## a-SiO2/a-HfO2 heterostructure with a ternary oxide interlayer of 50 cation% Ra and 50 cation% La
ML-r2SCAN results
remark: a learned potential made the glass; this method failed a lab check; the HfO2 is largely crystalline
threshold voltage shift: -0.92 V

## a-SiO2/a-HfO2 heterostructure with a ternary oxide interlayer of 75 cation% V and 25 cation% Ga
ML-r2SCAN results
remark: a learned potential made the glass; this method failed a lab check; the HfO2 is largely crystalline
threshold voltage shift: -0.11 V

## amorphous SiO2/HfO2 with an oxide layer of 50% Nb and 50% Ti
ML-r2SCAN results
remark: a learned potential made the glass; this method failed a lab check; the HfO2 is largely crystalline
threshold voltage shift: -0.16 V

## a-SiO2/a-HfO2 heterostructure with a ternary oxide interlayer of 50 cation% La and 50 cation% Pm
ML-r2SCAN results
remark: a learned potential made the glass; this method failed a lab check; the HfO2 is largely crystalline
threshold voltage shift: -0.61 V

## a-SiO2/a-HfO2 heterostructure with a ternary oxide interlayer of 50 cation% In and 50 cation% Tm
ML-r2SCAN results
remark: a learned potential made the glass; this method failed a lab check; the HfO2 is largely crystalline
threshold voltage shift: -0.17 V

## amorphous SiO2/HfO2 with an oxide layer of 75% Yb and 25% Na
ML-r2SCAN results
remark: a learned potential made the glass; this method failed a lab check; the HfO2 is largely crystalline
threshold voltage shift: -0.71 V

## amorphous SiO2/HfO2 with an oxide layer of 50% P and 50% Y
ML-r2SCAN results
remark: a learned potential made the glass; this method failed a lab check; the HfO2 is largely crystalline
threshold voltage shift: -0.33 V

## a-SiO2/a-HfO2 heterostructure with a ternary oxide interlayer of 75 cation% Mo and 25 cation% B
ML-r2SCAN results
remark: a learned potential made the glass; this method failed a lab check; the HfO2 is largely crystalline
threshold voltage shift: -0.23 V

## a-SiO2/a-HfO2 heterostructure with a ternary oxide interlayer of 75 cation% Dy and 25 cation% Te
ML-r2SCAN results
remark: a learned potential made the glass; this method failed a lab check; the HfO2 is largely crystalline
threshold voltage shift: -0.42 V

## a-SiO2/a-HfO2 heterostructure with a ternary oxide interlayer of 50 cation% Ca and 50 cation% W
ML-r2SCAN results
remark: a learned potential made the glass; this method failed a lab check; the HfO2 is largely crystalline
threshold voltage shift: -0.49 V

## amorphous SiO2/HfO2 with an oxide layer of 50% Al and 50% Sc
ML-r2SCAN results
remark: a learned potential made the glass; this method failed a lab check; the HfO2 is largely crystalline
threshold voltage shift: -0.02 V

## a-SiO2/a-HfO2 interface with RbO_x interlayer
ML-r2SCAN results
remark: a learned potential made the glass; this method failed a lab check; the HfO2 is largely crystalline
threshold voltage shift: -2.19 V